In place of calculations or measurements, all entries below give a machine-learned model's estimate of what the named method would yield. Some random noise has been added.

Entry for Pt (111) in contact with andalusite-structured Al₂SiO₅ (001) across an interface containing H at 12.3 atoms per nm² (remark: not checked against measurements): surrogate r2SCAN relaxed film-substrate work of separation = 0.4 J/m².
The separation energy per unit area (after relaxation, impurity kept on the side that minimizes the energy) for CuAu (101) on Co2Si-structured Ni₂Si (210) with H at 6.4 atoms per nm² trapped beneath the film (remark: this method has passed no lab check, and failed one on pairs that react), according to surrogate r2SCAN+rVV10, is 2.26 J/m².
Within the surrogate r2SCAN+rVV10 approximation, the separation energy per unit area (after relaxation, impurity kept on the side that minimizes the energy) for rutile-structured IrO₂ (101) coated with Ag (001), with H at 0.67 monolayer coverage at the boundary (remark: this method has passed no lab check, and failed one on pairs that react) takes the value 1.2 J/m².
In the case of a film of V (110) on Mn5Si3-structured Ti₅Si₃ (101̄0) with F at an areal density of 11.9 nm^-2 at the interface (remark: this method has passed no lab check, and failed one on pairs that react), the relaxed separation work (lower of the values for leaving the impurity on the film or on the substrate) from surrogate r2SCAN+rVV10 is 0.5 J/m².
[surrogate r2SCAN+rVV10] The relaxed adhesion energy (work per area to split the interface, minimized over which surface keeps the impurity) for the Cu (111)-on-rutile-structured RuO₂ (110) interface carrying 7.7e14 atoms/cm² of C (remark: this method has passed no lab check, and failed one on pairs that react) is about 2.3 J/m².
Evaluating the relaxed work of separation (cost per unit area of detaching the film, with the impurity on the more favourable face) for the Ru (0001)/matlockite-structured BiOCl (001) interface after the addition of 7.9 atoms/nm² of C (remark: this method failed a lab check: a work of adhesion's change between two substrates) with surrogate r2SCAN+rVV10 gives about 0.45 J/m².
For the relaxed work of separation (impurity left on the energetically preferred surface) of a layer of W (110) on a substrate of rock salt-structured MgO (110) with 14.1 atoms/nm² of S sandwiched between them (remark: this method failed a lab check: a work of adhesion's change between two substrates), surrogate r2SCAN+rVV10 yields 0.43 J/m².
Estimated relaxed work of separation for the Ag (001)-on-delafossite-structured PdCoO₂ (011̄2) interface carrying B at 13.9 atoms per nm² (remark: this method has passed no lab check, and failed one on pairs that react) (surrogate r2SCAN+rVV10): 1.8 J/m².
For Sn (100) in contact with B-terminated aluminium diboride-structured ScB₂ (0001) across an interface containing O at 0.92 monolayer coverage (remark: not checked against measurements), we find the surrogate r2SCAN work of separation (relaxed, with the impurity staying on whichever surface gives the lower energy) to be 0.40 J/m².
Based on surrogate r2SCAN, the relaxed work of separation (cost per unit area of detaching the film, with the impurity on the more favourable face) for Cu (111) deposited over 6.8e14 atoms/cm² of S on rock salt-structured ZrN (110) (remark: not checked against measurements) is estimated at 1.2 J/m².
Surrogate r2SCAN+rVV10 relaxed interfacial work of separation for a layer of Re (0001) on a substrate of ZrO₂ (1̄11) (baddeleyite type) with 5.3e14 atoms/cm² of Cl sandwiched between them (remark: this method failed a lab check: a work of adhesion's change between two substrates): about 0.4 J/m².
For Sb (0001) deposited over 4.5e14 atoms/cm² of C on TaN (101̄1) (ε-TaN type) (remark: this method has passed no lab check, and failed one on pairs that react), surrogate r2SCAN+rVV10 gives the relaxed work of separation (cost per unit area of detaching the film, with the impurity on the more favourable face) as 0.67 J/m².
Surrogate r2SCAN | Cu (111) deposited over H at a dose of 5.6e14 cm^-2 on Ti-terminated aluminium diboride-structured TiB₂ (0001) (remark: not checked against measurements) | relaxed film-substrate work of separation | 2.79 J/m²
Evaluating the work of separation after relaxation for Co (0001) on spinel-structured MgGa₂O₄ (001) with O at an areal density of 7.9 nm^-2 between them (remark: this method failed a lab check: a work of adhesion's change between two substrates) with surrogate r2SCAN+rVV10 gives about 0.2 J/m².
